Compound & Space group & System & Method & Remark & Result \\
\hline
monoclinic In$_7$GaO$_{12}$ & C2/c & vanadium on the Ga site & ML-hybrid DFT (HSE06) & further charges may be stable & transition level above valence band (0/-1) 3.18 eV \\
cubic Si(100)/cubic Rb$_2$O(110), fit 4 & - & - & ML-r2SCAN+rVV10 & this method failed a lab check & work of separation 1.64 J/m² \\
cubic In$_3$AlAs$_4$ & P$\bar{4}$3m & Zr on the In site (ZrIn) & ML-hybrid DFT (HSE06) & further charges may be stable & transition level above valence band (+1/0) 1.01 eV \\
amorphous Zr83Al11Mg6 oxide & - & - & ML-DFT (r2SCAN) & a learned potential made the glass & static dielectric constant 21.9 \\
orthorhombic HgCd$_3$Se$_4$ & Pmn2$_1$ & In on the Cd site (InCd) & ML-r2SCAN+rVV10 with HSE06 band edges & further charges may be stable & transition level above valence band (0/-1) 1.47 eV \\
L21 Co$_2$FeAl(100)/monoclinic HfO$_2$(10$\bar{1}$) contact & - & - & ML-r2SCAN+rVV10 with HSE06 band edges & this method failed a lab check & electron barrier 1.95 eV \\
amorphous In38Ge33Sn20Ga9 oxide & - & - & ML-r2SCAN+rVV10 & a learned potential made the glass & density 5.91 g/cm³ \\
tetragonal WPt$_9$Ga$_2$ & P4/mmm & - & ML-DFT (r2SCAN) & - & bulk modulus 254 GPa \\
K5Ba2Sr3Bi5O15 & P-1 & - & ML-DFT (r2SCAN) & - & electronic permittivity by r2SCAN 3.54 \\
monoclinic Ga$_2$TiO$_2$ & P2$_1$ & - & ML-DFT-PBEsol & - & bulk modulus 75 GPa \\
triclinic Ta$_7$V$_{14}$Ni$_{13}$S$_5$ & P1 & - & ML-r2SCAN+rVV10 & - & shear modulus 95 GPa \\
carbon in nickel at 550 K & - & - & ML-DFT (r2SCAN) & - & free energy of segregation to grain boundaries -0.82 eV \\